# Properties predicted by machine learning for possibly hypothetical materials (not calculations)

RbAgRuCl6 in No. 5 by ML-r2SCAN+rVV10 → effective mass of electrons 13.7 m₀
MgYAlSe4 in No. 2 by ML-DFT-r2SCAN → hole mass 0.99 m₀
amorphous SiO2/HfO2 with an oxide layer of 75% Na and 25% Lu by ML-DFT-r2SCAN (remark: a learned potential made the glass; this method failed a lab check; the HfO2 is largely crystalline) → ΔVt -1.337 V
K2Zn21Se22 in No. 6 by ML-r2SCAN+rVV10 → hole mass 0.89 m₀
a-Ge–Te–S (33 at.% Ge, 58 at.% Te and 9 at.% S) by ML-r2SCAN+rVV10 (remark: a learned potential made the glass) → density (d) 5.13 g/cc
PrO(NO3) in No. 190 by ML-DFT-r2SCAN → effective mass of electrons 4.6 m₀
a-As–Se (36 at.% As and 64 at.% Se) by ML-r2SCAN+D3 (remark: a learned potential made the glass) → formation energy per atom -0.01 eV per atom
Ce2AlGe6 in No. 12, (31-2) slab by ML-RPBE → RPBE ΔE_ads(*N) -0.49 eV
natrochalcite (NaCu2H3S2O10) by ML-DFT-r2SCAN → modulus of elasticity in shear 31.9 GPa
InCl3 in bilayer form by ML-r2SCAN+rVV10 (remark: this method failed a lab check) → W_sep 0.170 J m-2
amorphous Ge18As82 by ML-DFT-HSE06 (remark: a learned potential made the glass) → predicted band gap excluding tail states 1.70 eV
a-HfSiAlOx (Hf:Si:Al = 58:27:15) by ML-DFT-r2SCAN (remark: a learned potential made the glass) → static dielectric constant ε_0 12.2
sodium iodide (110)/thorium(IV) nitride (0001) interface by ML-r2SCAN+rVV10 (remark: this method failed a lab check) → ideal work of separation 0.41 J m-2
amorphous zirconium tellurium germanium oxide (Zr0.9Te0.07Ge0.03O2) by ML-r2SCAN+rVV10 (remark: a learned potential made the glass) → density (d) 5.48 g/cc
Rb8Ca3Zn9O16 in Cmc21, at 300 K by ML-DFT-r2SCAN → lattice thermal conductivity κ_l in the absence of isotopic disorder 1.45 W/(m·K)
Y3Ge5(010)/tantalum oxynitride (100) contact by ML-r2SCAN+rVV10 with HSE06 band edges (remark: this method failed a lab check) → Schottky barrier to the conduction band 0.36 eV
LaCd(100)/rubidium oxide (111) contact by ML-r2SCAN+rVV10 with HSE06 band edges (remark: this method failed a lab check) → Schottky barrier to the conduction band 1.11 eV
P63/mmc Hf(0001) on Pnma GdScO3(110) by ML-r2SCAN+rVV10 (remark: this method failed a lab check) → ideal work of separation 2.25 J m-2
AgBSe2O8 in No. 119, evaluated at temperature T = 300 K by ML-DFT-r2SCAN → lattice thermal conductivity κ_l in the absence of isotopic disorder 1.43 W/(m·K)
KDy(CO3)F2 in Fddd by ML-DFT-r2SCAN → effective mass of electrons 1.41 m₀
zinc aluminum selenide in No. 111 by ML-DFT-r2SCAN → optical permittivity ε_opt 5.68
amorphous Sb19Ge7Se59S15 by an ML model of a learned potential → mass per unit volume 4.42 g/cc
elemental iron in No. 225, In at infinite dilution by ML-DFT-r2SCAN → solution enthalpy referenced to the pure solute element 1.12 eV
Ti-ended titanium aluminum carbide 312 (0001) (312 MAX structure) covered by lanthanum(001) by ML-r2SCAN+rVV10 (remark: this method failed a lab check) → ideal work of separation 2.57 J m-2